Estimated by a model fitted to DFT

Within ML-predicted r2SCAN+rVV10, hexagonal BaAgSb (10-10) with a cubic Li (100) overlayer (remark: this method failed a lab check: work of separation) is found to have a work per unit area to separate the interface into two free surfaces of 0.8 J m⁻².

P63/mmc Mg(0001) on P-421c Pd4Se(001) was studied in ML-predicted r2SCAN+rVV10, where its work per unit area to separate the interface into two free surfaces equals 3.3 J m⁻².

Within ML-predicted r2SCAN+rVV10, Im-3m W(110) on Ibam Ti6Ge5(010) is found to have a work per unit area to separate the interface into two free surfaces of 4.5 J m⁻².

Within ML-predicted r2SCAN+rVV10, orthorhombic Pd3Te2 (010) with a cubic Fe4N (110) overlayer is found to have a work per unit area to separate the interface into two free surfaces of 3.2 J m⁻².

Within ML-predicted r2SCAN+rVV10, orthorhombic YGe (111) with a cubic Th (100) overlayer is found to have a work per unit area to separate the interface into two free surfaces of 2 J m⁻².

orthorhombic YScO3 (100) with an orthorhombic MoO3 (100) overlayer was studied in ML-predicted r2SCAN+rVV10, where its work per unit area to separate the interface into two free surfaces equals 0.6 J m⁻².

Au (001)/WB (110) was studied in ML-predicted r2SCAN+rVV10 (remark: this method has passed no lab check, and failed one on pairs that react), where its reversible work per unit area to separate the interface into two free surfaces equals 2.6 J m⁻².

Within ML-predicted r2SCAN+rVV10, Pm-3m CsPbBr3(110) on I-42d CdGeAs2(110) is found to have a work per unit area to separate the interface into two free surfaces of 0.4 J m⁻².